Properties predicted by machine learning for known or invented materials:

formula  method  remark  result
non-crystalline As23S36Si41  ML-r2SCAN+D3  a learned potential made the glass  form. energy -0.29 eV per atom
AlF3(01-12) with a FeNi3(100) overlayer  ML-r2SCAN+rVV10  this method failed a lab check  work of separation 0.52 J/m2